Crystal & Theory & Electron barrier [eV] \\
\hline
CoAl(110) on LaAlO3(10−14) (rhombohedral perovskite structure) & ML-r²SCAN+rVV10 with HSE06 band edges & 1.55 \\
Zn(0001) on YAlO3(001) (orthorhombic perovskite structure) & ML-r²SCAN+rVV10 with HSE06 band edges & 3.28 \\
Rh(001) on YTaO4(010) (M′-fergusonite type) & ML-r²SCAN+rVV10 with HSE06 band edges & 1.57 \\
Rh(001) on Ca-ended CaTiO3(010) (orthorhombic perovskite structure) & ML-r²SCAN+rVV10 with HSE06 band edges & 1.25 \\
Cu(111) on Sr-ended SrZrO3(101) (orthorhombic perovskite type) & ML-r²SCAN+rVV10 with HSE06 band edges & 1.99 \\
Cd(0001) on AlN(11−20) (wurtzite type) & ML-r²SCAN+rVV10 with HSE06 band edges & 2.71 \\
Ir(001) on LiYF4(112) (scheelite type) & ML-r²SCAN+rVV10 with HSE06 band edges & 4.86 \\
Cu3Au(111) on SrF2(110) (fluorite structure) & ML-r²SCAN+rVV10 with HSE06 band edges & 4.25 \\
Y(0001) on Al-ended LiAlO2(101) (γ-LiAlO2 structure) & ML-r²SCAN+rVV10 with HSE06 band edges & 2.03 \\
Cr(110) on Bi2O3(010) (bismite structure) & ML-r²SCAN+rVV10 with HSE06 band edges & 0.90 \\
Cd(0001) on SiO2(111) (α-cristobalite structure) & ML-r²SCAN+rVV10 with HSE06 band edges & 4.55 \\
Mg(0001) on AlN(10−10) (wurtzite structure) & ML-r²SCAN+rVV10 with HSE06 band edges & 2.61 \\
Ir(001) on Sc2Si2O7(110) (thortveitite type) & ML-r²SCAN+rVV10 with HSE06 band edges & 2.47 \\
Ni(111) on MgTiO3(0001) (ilmenite structure) & ML-r²SCAN+rVV10 with HSE06 band edges & 2.14 \\
Ru(0001) on KTaO3(110) (cubic perovskite type) & ML-r²SCAN+rVV10 with HSE06 band edges & -0.07 \\
Cr(110) on ZnAl2O4(001) (spinel type) & ML-r²SCAN+rVV10 with HSE06 band edges & 2.00 \\